Surrogate-model predictions

When Ga at a site normally held by O with substitutional Re on the Zr site as its nearest neighbour in monoclinic ZrO2 is calculated with ML-predicted HSE06 (remark: shallow levels aren't counted), the transition level above valence band (-3/-4) is 5.19 eV.

When the first-neighbour pair formed by the Sc-on-Hf substitution and the Na_Hf substitutional defect in monoclinic HfO2 (space group P21/c) is calculated with surrogate HSE06 (remark: shallow levels aren't counted), the ε(-1/-2) above the valence band maximum is 1.25 eV.

When Mo on Ga's site next to Zr on Ga's site in β-Ga2O3 is calculated with ML-predicted HSE06 (remark: shallow levels aren't counted), the ε(+3/+2) above the valence band maximum is 1.7 eV.

We ran surrogate HSE06 on a complex of substitutional C on the N sublattice and a N interstitial in wurtzite GaN (space group P63mc) (remark: shallow levels aren't counted) and found that its +3/+2 level, VBM-referenced is 0.4 eV.

When a nearest-neighbor pair of a Ce vacancy and Ge replacing a Ce atom in fluorite CeO2 is calculated with ML-predicted HSE06 (remark: shallow levels aren't counted), the transition level above valence band (+1/0) is 1 eV.

When the Lu_C-S_C complex in 4H-SiC is calculated with ML-estimated HSE06 (remark: shallow levels aren't counted), the thermodynamic +3/+2 level above the valence band is 0.82 eV.

When Se in place of one O atom next to Sr in place of one La atom in rhombohedral perovskite LaAlO3 is calculated with estimated HSE06 (remark: shallow levels aren't counted), the (+1/-1) level measured from the valence band maximum is 1.52 eV.